{"formula": "Sm2Pu2O5S2", "sg": "I4/mmm", "case": "O vacancy, in the growth that favours it most", "xc": "ML-r2SCAN with HSE06 band edges", "remark": "further charges may be stable", "energy of defect formation with the Fermi level at the gap centre [eV]": 0.3}
{"formula": "β-Al0.75In0.25GaO3/β-Al1.25In0.25Ga0.5O3 on β-Al1.25In0.5Ga0.25O3(001)", "xc": "an ML model of a dielectric-dependent hybrid + SOC", "remark": "this method failed a lab check", "conduction band lineup (second layer measured from the first layer) [eV]": 0.2}
{"formula": "AuGa2", "sg": "Fm-3m", "case": "(111) surface", "xc": "ML-r2SCAN", "γ_surf [J/m²]": 0.7}
{"formula": "In2 O6 U1", "sg": "P321", "case": "(112̄1) surface, from the bulk band edges", "xc": "ML-r2SCAN", "ionization potential (IP) [eV]": 7.3}
{"formula": "In0.4375Al0.375Ga0.1875As/AlAs0.75Sb0.25 on InP(001)", "xc": "ML-HSE06 + SOC", "remark": "this method failed a lab check", "conduction band lineup (second layer measured from the first layer) [eV]": 0.3}
{"formula": "monolayer zirconium disulfide contacted by nickel disilicide (111)", "xc": "ML-r2SCAN+rVV10 with HSE06 band edges", "remark": "this method failed a lab check", "n-type Schottky barrier height [eV]": 0.4}
{"formula": "C7 Mn2 P1 V8", "sg": "P2", "xc": "ML-r2SCAN", "shear modulus of elasticity [GPa]": 148}
{"formula": "F1 O10 Se2 Si1 Tm3", "sg": "Pnna", "xc": "ML-r2SCAN", "valence-band hole effective mass [m_e]": 5}
{"formula": "Ho3 O6 Tb1", "sg": "R3̄", "case": "(213̄4) surface", "xc": "ML-r2SCAN+rVV10", "remark": "4f levels left out", "ionization potential (IP) [eV]": 4.7}
{"formula": "monolayer tungsten disulfide contacted by titanium nitride (100)", "xc": "ML-r2SCAN+rVV10 with HSE06 band edges", "remark": "this method failed a lab check", "n-type Schottky barrier height [eV]": 0.1}
{"formula": "Cs2 Li4 O5 Zn2", "sg": "P4₂/mnm", "xc": "ML-r2SCAN+rVV10", "B0 [GPa]": 68}
{"formula": "CrTiAsO6", "sg": "Pc", "xc": "ML-r2SCAN", "B0 [GPa]": 236}
{"formula": "P1 S2 Sn6 Te3", "sg": "C2/m", "case": "neutral V(S), sulfur-rich environment", "xc": "ML-r2SCAN", "formation enthalpy [eV]": 1.6}
{"formula": "crystalline Hf3MoN4 on amorphous HfO2 with 4.5 O/nm² between them", "xc": "ML-r2SCAN", "remark": "a learned potential made the glass", "work of separation with slabs frozen at the interface geometry [J/m²]": 5.4}
{"formula": "Pd9 Si2", "sg": "Pnma", "xc": "ML-r2SCAN", "remark": "without LO-TO splitting", "top zone-centre optical mode [cm-1]": 372}
{"formula": "In₀.₅₆₂₅Al₀.₄₃₇₅As₀.₇₅Sb₀.₂₅/HgₓMg₁₋ₓS (x = 0.4375) heterostructure on a (001) GaSb substrate", "xc": "ML-HSE06 + SOC", "remark": "this method failed a lab check", "conduction band lineup (second layer measured from the first layer) [eV]": -0.2}